compound & functional & remark & conduction band lineup (second layer measured from the first layer) [eV] \\
\hline
BaTiO3/Ba0.5Ca0.5Sn0.75Ti0.25O3 interface on LaGa0.25Sc0.75O3(001) & an ML model of a dielectric-dependent hybrid + spin-orbit coupling & this method failed a lab check & 1.03 \\
β-Ga1.5In0.5O3/β-Ga2O3 interface on β-Al0.25In0.5Ga1.25O3(001) & an ML model of a dielectric-dependent hybrid + spin-orbit coupling & this method failed a lab check & 0.16 \\
Ag0.5K0.5NbO3/CaSn0.5Hf0.5O3 interface on SrTiO3(001) & an ML model of a dielectric-dependent hybrid + spin-orbit coupling & this method failed a lab check & 3.26 \\
β-Al0.5Sc0.25Ga1.25O3/β-Al1.5In0.25Ga0.25O3 interface on β-Ga2O3(−201) & an ML model of a dielectric-dependent hybrid + spin-orbit coupling & this method failed a lab check & 0.47 \\
β-Al1.25In0.25Ga0.5O3/β-Ga0.5Al1.5O3 interface on β-Al0.25Ga1.75O3(−201) & an ML model of a dielectric-dependent hybrid + spin-orbit coupling & this method failed a lab check & 0.44 \\
LaLu0.25Ga0.75O3/KNb0.25Ta0.75O3 interface on NdGaO3(001) & an ML model of a dielectric-dependent hybrid + spin-orbit coupling & this method failed a lab check & -2.97 \\
BaHf0.25Ti0.75O3/K0.5Na0.5TaO3 on BaSnO3(001) & an ML model of a dielectric-dependent hybrid + spin-orbit coupling & this method failed a lab check & 0.24 \\
Pb0.5Sr0.5ZrO3/Pb0.5Ba0.5TiO3 interface on NdScO3(001) & an ML model of a dielectric-dependent hybrid + spin-orbit coupling & this method failed a lab check & -1.69 \\
Sr0.5Ca0.5TiO3/LaScO3 on Ba0.5Pb0.5TiO3(001) & an ML model of a dielectric-dependent hybrid + spin-orbit coupling & this method failed a lab check & 2.52 \\
β-Ga1.75Al0.25O3/β-Al0.25In0.5Ga1.25O3 interface on β-Al0.5In0.25Ga1.25O3(−201) & an ML model of a dielectric-dependent hybrid + spin-orbit coupling & this method failed a lab check & -0.15 \\
LaScO3/PbTiO3 interface on CaZrO3(001) & an ML model of a dielectric-dependent hybrid + spin-orbit coupling & this method failed a lab check & -2.78 \\
β-Al1.25In0.25Ga0.5O3/β-AlIn0.25Ga0.75O3 on β-Al0.25Ga1.75O3(010) & an ML model of a dielectric-dependent hybrid + spin-orbit coupling & this method failed a lab check & -0.14 \\
β-In0.25Al0.75GaO3/β-Ga0.75Al1.25O3 interface on β-Ga2O3(001) & an ML model of a dielectric-dependent hybrid + spin-orbit coupling & this method failed a lab check & 0.65 \\
NaSbO3/LaLu0.25Sc0.75O3 interface on LaScO3(001) & an ML model of a dielectric-dependent hybrid + spin-orbit coupling & this method failed a lab check & 3.95 \\
Pb0.5Ca0.5SnO3/CaSnO3 interface on DyLuO3(001) & an ML model of a dielectric-dependent hybrid + spin-orbit coupling & this method failed a lab check & -0.05 \\
Sr0.5Pb0.5Zr0.5Hf0.5O3/PbZrO3 interface on Sr0.5Ca0.5Zr0.75Ti0.25O3(001) & an ML model of a dielectric-dependent hybrid + spin-orbit coupling & this method failed a lab check & -0.68 \\
β-AlIn0.25Ga0.75O3/β-AlIn0.5Ga0.5O3 on β-Al0.25Ga1.75O3(−201) & an ML model of a dielectric-dependent hybrid + spin-orbit coupling & this method failed a lab check & -0.36 \\
β-Al1.25Ga0.75O3/β-Ga2O3 on β-Ga2O3(001) & an ML model of a dielectric-dependent hybrid + spin-orbit coupling & this method failed a lab check & -1.10 \\
β-Ga1.75In0.25O3/β-In0.5Al1.5O3 interface on β-Al0.75Ga1.25O3(001) & an ML model of a dielectric-dependent hybrid + spin-orbit coupling & this method failed a lab check & 0.97 \\
La0.5Bi0.5Lu0.5Y0.5O3/PbSnO3 on BaZrO3(001) & an ML model of a dielectric-dependent hybrid + spin-orbit coupling & this method failed a lab check & -1.38 \\
LaScO3/Ag0.5K0.5NbO3 interface on AgNbO3(001) & an ML model of a dielectric-dependent hybrid + spin-orbit coupling & this method failed a lab check & -3.25 \\
SrSn0.25Zr0.75O3/Pb0.5Ba0.5ZrO3 interface on SrTiO3(001) & an ML model of a dielectric-dependent hybrid + spin-orbit coupling & this method failed a lab check & -1.28 \\
PbTiO3/KNbO3 interface on SrSnO3(001) & an ML model of a dielectric-dependent hybrid + spin-orbit coupling & this method failed a lab check & -0.40 \\
KSbSe3/SrSnO3 interface on GdScO3(001) & an ML model of a dielectric-dependent hybrid + spin-orbit coupling & this method failed a lab check & 0.70 \\
β-Al0.75In0.5Ga0.75O3/β-Ga0.5Al1.5O3 interface on β-Ga2O3(001) & an ML model of a dielectric-dependent hybrid + spin-orbit coupling & this method failed a lab check & 1.20 \\
SrSnO3/AgTaO3 interface on PrScO3(001) & an ML model of a dielectric-dependent hybrid + spin-orbit coupling & this method failed a lab check & 0.01 \\
LaSc0.25Ga0.75O3/PbTi0.5Sn0.5O3 interface on PbZr0.25Ti0.75O3(001) & an ML model of a dielectric-dependent hybrid + spin-orbit coupling & this method failed a lab check & -2.30 \\
KTaO3/Bi0.5La0.5LuO3 interface on BaTiO3(001) & an ML model of a dielectric-dependent hybrid + spin-orbit coupling & this method failed a lab check & 1.27 \\
Y0.5Bi0.5ScO3/PbSnO3 on Ba0.5Sr0.5TiO3(001) & an ML model of a dielectric-dependent hybrid + spin-orbit coupling & this method failed a lab check & -1.42 \\
Ag0.5Na0.5NbO3/KNb0.25Ta0.75O3 interface on BaHf0.75Ge0.25O3(001) & an ML model of a dielectric-dependent hybrid + spin-orbit coupling & this method failed a lab check & 0.26 \\
CaSnO3/PbZrO3 on BiAl0.5Y0.5O3(001) & an ML model of a dielectric-dependent hybrid + spin-orbit coupling & this method failed a lab check & -0.22 \\
NaSb0.5Nb0.5O3/CaZrO3 interface on NaNbO3(001) & an ML model of a dielectric-dependent hybrid + spin-orbit coupling & this method failed a lab check & 1.55 \\